crystal & theory & result \\
\hline
In$_{0.5}$Ga$_{0.5}$As/Al$_{0.0625}$Ga$_{0.9375}$As on GaAs$_{0.375}$Sb$_{0.625}$(110) & ML-HSE06 + spin-orbit coupling & estimated energy gap of Al$_{0.0625}$Ga$_{0.9375}$As 0.475 eV \\
Zn$_{0.75}$Cd$_{0.1875}$Mg$_{0.0625}$S$_{0.125}$Se$_{0.875}$/In$_{0.25}$Al$_{0.75}$As on Zn$_{0.5}$Mg$_{0.5}$Se(001) & ML-HSE06 + spin-orbit coupling & estimated energy gap of In$_{0.25}$Al$_{0.75}$As 1.99 eV \\
Zn0.75Mg0.25Se/Al0.8125Ga0.1875As on GaAs0.5P0.5(001) & ML-HSE06 + spin-orbit coupling & estimated energy gap of Al$_{0.8125}$Ga$_{0.1875}$As 1.77 eV \\
In$_{0.125}$Ga$_{0.875}$As$_{0.3125}$P$_{0.6875}$/Al$_{0.1875}$Ga$_{0.8125}$As$_{0.3125}$P$_{0.6875}$ on GaP(001) & ML-HSE06 + spin-orbit coupling & estimated energy gap of Al$_{0.1875}$Ga$_{0.8125}$As$_{0.3125}$P$_{0.6875}$ 1.95 eV \\